Surrogate-model predictions

At the ML-estimated HSE06 level, Al on Si's site next to Sb on Si's site in α-quartz SiO2 shows a binding energy (positive if they attract) (Al_Si(0) + Sb_Si(+1) → Al_Si–Sb_Si(+1)) of 0.31 eV.
According to ML-predicted HSE06, a N_i interstitial beside P replacing an In atom in bixbyite In2O3 in Ia-3 has a binding energy, neutral complex from neutral partners of 2.45 eV.